These calculated values have been blurred a little, so none is exact

{"compound": "HfO2", "space_group": "P21/c", "system": "interstitial Li atoms in the +1 charge state, monoclinic", "method": "approximate r2SCAN", "rate-limiting migration barrier (within the (1 0 0) plane) [eV]": 1.5}